# Learned estimates of DFT results (not simulated directly)

When amorphous SiO2/HfO2 with a mixed-oxide dipole layer (50% Li, 50% La) is calculated with ML-r2SCAN (remark: a learned potential made the glass; this method failed a lab check; the HfO2 is largely crystalline), the Vth change is -0.78 V.

When amorphous SiO2/HfO2 with a mixed-oxide dipole layer (75% Ho, 25% Ce) is calculated with ML-r2SCAN (remark: a learned potential made the glass; this method failed a lab check; the HfO2 is largely crystalline), the Vth change is -0.41 V.

We ran ML-r2SCAN on amorphous SiO2/HfO2 with a mixed-oxide dipole layer (75% Sr, 25% Ge) (remark: a learned potential made the glass; this method failed a lab check; the HfO2 is largely crystalline) and found that its Vth change is -0.92 V.

We ran ML-r2SCAN on ZrO_x-inserted amorphous SiO2/HfO2 at a cation dose of 10.9×10¹⁴ cm⁻² (remark: a learned potential made the glass; this method failed a lab check; the HfO2 is largely crystalline) and found that its Vth change is -0.09 V.

We ran ML-r2SCAN on amorphous SiO2/HfO2 with a mixed-oxide dipole layer (50% Ac, 50% Tm) (remark: a learned potential made the glass; this method failed a lab check; the HfO2 is largely crystalline) and found that its Vth change is -0.43 V.

We ran ML-r2SCAN on amorphous SiO2/HfO2 with a mixed-oxide dipole layer (75% Yb, 25% Ga) (remark: a learned potential made the glass; this method failed a lab check; the HfO2 is largely crystalline) and found that its Vth change is -0.18 V.

We ran ML-r2SCAN on amorphous SiO2/HfO2 with a mixed-oxide dipole layer (75% Ba, 25% Pb) (remark: a learned potential made the glass; this method failed a lab check; the HfO2 is largely crystalline) and found that its Vth change is -1.32 V.

When TlO_x-inserted amorphous SiO2/HfO2 at a cation dose of 3.6×10¹⁴ cm⁻² is calculated with ML-r2SCAN (remark: a learned potential made the glass; this method failed a lab check; the HfO2 is largely crystalline), the Vth change is -1.16 V.

We ran ML-r2SCAN on amorphous SiO2/HfO2 with a mixed-oxide dipole layer (50% Mo, 50% Pr) (remark: a learned potential made the glass; this method failed a lab check; the HfO2 is largely crystalline) and found that its Vth change is -0.40 V.

We ran ML-r2SCAN on amorphous SiO2/HfO2 with an oxide layer of 75% Pm and 25% In (remark: a learned potential made the glass; this method failed a lab check; the HfO2 is largely crystalline) and found that its Vth change is -0.46 V.

We ran ML-r2SCAN on amorphous SiO2/HfO2 with a mixed-oxide dipole layer (50% Ba, 50% Ca) (remark: a learned potential made the glass; this method failed a lab check; the HfO2 is largely crystalline) and found that its Vth change is -1.18 V.

We ran ML-r2SCAN on amorphous SiO2/HfO2 with a mixed-oxide dipole layer (75% P, 25% Rb) (remark: a learned potential made the glass; this method failed a lab check; the HfO2 is largely crystalline) and found that its Vth change is -0.98 V.